Approximate values: calculated results with some random noise added.

Property: strongest segregation energy; system: rhodium containing dissolved molybdenum at 500 kelvin; approximate r²SCAN value: about -0.4 eV.
For titanium containing dissolved selenium at 900 kelvin, the strongest segregation energy expected from approximate r²SCAN is about -0.73 eV.
Note that the approximate r²SCAN strongest segregation energy for Bi in Rh at 450 K is about -1.06 eV.
Applied to Si in Pd at 400 K, approximate r²SCAN gives the strongest segregation energy as -1.93 eV.
Note that the approximate r²SCAN strongest segregation energy for Hg in Pd at 450 K is about -0.14 eV.
Our approximate r²SCAN estimate of the strongest segregation energy for Zr in Pt at 850 K is about -0.36 eV.
In approximate r²SCAN, the strongest segregation energy associated with silver containing dissolved mercury at 650 kelvin is about -0.26 eV.
What does approximate r²SCAN give for the strongest segregation energy of I solute in hcp Co at 700 K? -0.7 eV.
For Ni in Co at 400 K, approximate r²SCAN gives the strongest segregation energy as about 0.01 eV.
For the strongest segregation energy of Ag in Co at 900 K, approximate r²SCAN yields about -0.94 eV.
Based on approximate r²SCAN, the strongest segregation energy for gold containing dissolved iridium at 700 kelvin is estimated at about 0.11 eV.
The entry for copper containing dissolved zirconium at 500 kelvin records the approximate r²SCAN strongest segregation energy as -1.34 eV.
According to approximate r²SCAN, the strongest segregation energy for ruthenium containing dissolved zinc at 750 kelvin equals -0.93 eV.
